ML estimates for materials that may not exist

Calculations on FeCrMn$_{2}$Sc$_{2}$Zr$_{16}$ [P1, #1] with ML-DFT (r2SCAN) yield a formation energy of 0.04 eV per atom.
Calculations on Sr$_{2}$BaP$_{2}$O$_{8}$ [R-3m, #166] with ML-hybrid DFT (HSE06) yield a formation energy of -3.01 eV per atom.
Calculations on ScVSi [P4/nmm] with ML-DFT (r2SCAN) yield a formation energy of -0.68 eV per atom.
Calculations on Au$_{3}$CaGe [P4/nmm, #129] with ML-DFT (r2SCAN) yield a formation energy of -0.47 eV per atom.